These calculated values have been blurred a little, so none is exact

When Al on Ga's site next to Be on Ga's site in β-Ga2O3 [C2/m] is calculated with approximate HSE06 hybrid DFT, the binding energy (positive if they attract) (between neutral defects) is -0.1 eV.